Estimates, from a fitted model

For each compound: ML-estimated energy gap [eV]; ML-estimated optical dielectric constant; ML-estimated incompressibility [GPa]; ML-estimated melting point [kelvin]
Al0.1Ga0.9N (aluminum gallium nitride), 3.55 4.97 200 2100
NaH2SBr, 4.79 2.89 14 460
Co0.5Ni0.5TiO3, 2.26 5.0 180 1800
Ag3SBr0.3I0.7, 1.01 6.4 44 910
LaFe2GeO5F3, 2.67 3.54 120 1400
Ga1.9Sb0.1Te0.3, 0.85 16.4 49 680
LiAgSe4 (lithium silver selenide), 1.43 8.9 33 720
K4Zn2Sb1.98Bi0.02S7, 2.56 4.56 21 950